These notes report only estimates from a machine-learned model of what the named methods would give, not calculations or measurements. Some random noise has been added.

Within surrogate r2SCAN, the solute segregation energy (energy with the dopant at its preferred interface site less that with it in the semiconductor) for an interstitial Pd atom where YSb meets Si(111) (remark: an idealized interface) comes to -1.7 eV.
For a pair of adjacent defects in ZnSe (F-43m) comprising P substituting for Se and Be at a site normally held by Zn, the surrogate HSE06 binding energy (cost of moving the two defects far apart, all species neutral) is 0.94 eV.
Evaluating the neutral-state binding energy for one P atom in place of a host O atom next to B occupying one Al site in θ-Al2O3 with surrogate HSE06 gives 0.9 eV.
The surrogate HSE06 prediction for the sequential binding energy (energy with which the preformed neutral cluster holds one further neutral interstitial) of the H_i defect attached to the vacancy-dopant cluster Bi2V in germanium is 2.4 eV.
For the pairing energy (isolated neutral defects minus neutral pair, positive if bound) for a single Al atom replacing Ge next to Cd at a site normally held by Si in SiGe (F-43m), the surrogate HSE06 value is 0.2 eV.
Applied to Mg substituting for Te immediately neighbouring a vacancy on the Mo sublattice in monolayer MoTe2, surrogate HSE06 gives the neutral binding energy (referenced to the two isolated neutral defects, positive if pairing is favoured) as 2.04 eV.
With the surrogate HSE06 functional, the trap binding energy (last interstitial only, all species neutral, positive if trapped) for an extra Co atom between lattice sites bound to a monovacancy with two Al substituted in its first shell in Ge works out to 2.6 eV.
Note that the surrogate r2SCAN segregation energy (best interface site versus semiconductor bulk, negative values favour pile-up) for one C atom in an interstitial position at the boundary between Si(001) and a film of amorphous Zn0.7Zr0.3O1.3 (remark: an idealized interface; a learned potential made the glass) is -0.6 eV.
